Machine-learning estimates for possibly hypothetical materials.

intermetallic V12AuAl3 (Pmmm) by ML-r2SCAN → lightness (L*) 81.5
Sr5Ca2Zn5Ge6Pd3 (P6_3/mmc) by ML-r2SCAN → spectral reflectance R(λ) at 650 nm 48.8 %